# Output of a DFT surrogate for materials that may not exist

Crystal & Theory & φ$_{Bn}$ [eV] \\
\hline
NaTaO$_3$(001) (orthorhombic perovskite type)/Y(0001) interface & ML-r2SCAN+rVV10 with HSE06 band edges & 0.0 \\
BeAl$_2$O$_4$(100) (olivine type)/Pt(001) interface & ML-r2SCAN+rVV10 with HSE06 band edges & 5.7 \\
ZrO$_2$(001) (tetragonal zirconia structure)/K(110) interface & ML-r2SCAN+rVV10 with HSE06 band edges & 0.5 \\
Hf-terminated SrHfO$_3$(010) (orthorhombic perovskite type)/Au(111) interface & ML-r2SCAN+rVV10 with HSE06 band edges & 3.3 \\
Al(001) on SiO2(101) (α-cristobalite structure) & ML-r2SCAN+rVV10 with HSE06 band edges & 3.6 \\
AgMg(110) on AlPO4(10−12) (berlinite structure) & ML-r2SCAN+rVV10 with HSE06 band edges & 2.2 \\
NiAl(110) on SiO2(101) (α-cristobalite structure) & ML-r2SCAN+rVV10 with HSE06 band edges & 3.9 \\
CdF$_2$(111) (fluorite type)/CoAl(110) interface & ML-r2SCAN+rVV10 with HSE06 band edges & 0.2 \\
SnO$_2$(100) (rutile type)/Rh(111) interface & ML-r2SCAN+rVV10 with HSE06 band edges & 0.2 \\
Bi$_2$O$_3$($\bar{1}$01) (bismite type)/Cr(110) interface & ML-r2SCAN+rVV10 with HSE06 band edges & 1.1 \\
Bi$_2$O$_3$(010) (bismite type)/Re(0001) interface & ML-r2SCAN+rVV10 with HSE06 band edges & 1.1 \\
Ta(110) on Y2Si2O7(111) (thortveitite structure) & ML-r2SCAN+rVV10 with HSE06 band edges & 1.9 \\
Sb(0001) on CaCO3(10−14) (calcite structure) & ML-r2SCAN+rVV10 with HSE06 band edges & 4.0 \\
GeO$_2$(101) (rutile structure)/Cd(0001) interface & ML-r2SCAN+rVV10 with HSE06 band edges & 0.4 \\
YPO$_4$(100) (zircon type)/Bi(0001) interface & ML-r2SCAN+rVV10 with HSE06 band edges & 3.5 \\
Ti(0001) on CaTiO3(100) (orthorhombic perovskite structure) & ML-r2SCAN+rVV10 with HSE06 band edges & 0.0 \\
LiF(110) (rock salt type)/Rh(001) interface & ML-r2SCAN+rVV10 with HSE06 band edges & 6.2 \\
LiTaO$_3$(11$\bar{2}$0) (lithium niobate type)/Zr(0001) interface & ML-r2SCAN+rVV10 with HSE06 band edges & 0.9 \\
Cr(110) on CuAlO2(01−12) (delafossite structure) & ML-r2SCAN+rVV10 with HSE06 band edges & 1.7 \\
In$_2$O$_3$(11$\bar{2}$0) (corundum structure)/Pb(001) interface & ML-r2SCAN+rVV10 with HSE06 band edges & -0.6 \\
KBr(001) (rock salt type)/RuAl(110) interface & ML-r2SCAN+rVV10 with HSE06 band edges & 2.1 \\
B$_2$O$_3$(01$\bar{1}$1) (trigonal boria type)/Ti(0001) interface & ML-r2SCAN+rVV10 with HSE06 band edges & 3.2 \\
WO$_3$(010) (monoclinic tungsten trioxide type)/W(110) interface & ML-r2SCAN+rVV10 with HSE06 band edges & -0.1 \\
LiGaO$_2$(010) (β-NaFeO2 type)/Re(0001) interface & ML-r2SCAN+rVV10 with HSE06 band edges & 1.4 \\
Si$_3$N$_4$(0001) (α-silicon nitride structure)/Sn(100) interface & ML-r2SCAN+rVV10 with HSE06 band edges & 4.0 \\
Hf(0001) on MgWO4(010) (wolframite structure) & ML-r2SCAN+rVV10 with HSE06 band edges & 0.5 \\
AlN(11$\bar{2}$0) (wurtzite type)/Os(0001) interface & ML-r2SCAN+rVV10 with HSE06 band edges & 3.2 \\
Ca-terminated CaTiO$_3$(010) (orthorhombic perovskite type)/Ni(001) interface & ML-r2SCAN+rVV10 with HSE06 band edges & 1.0 \\
Ta(110) on TeO2(100) (paratellurite structure) & ML-r2SCAN+rVV10 with HSE06 band edges & 1.8 \\
La(111) on KMgF3(110) (cubic perovskite structure) & ML-r2SCAN+rVV10 with HSE06 band edges & 2.2 \\
CaTiO$_3$(001) (orthorhombic perovskite type)/Ta(110) interface & ML-r2SCAN+rVV10 with HSE06 band edges & 0.0 \\
SrSnO$_3$(001) (orthorhombic perovskite type)/RuAl(110) interface & ML-r2SCAN+rVV10 with HSE06 band edges & 0.1 \\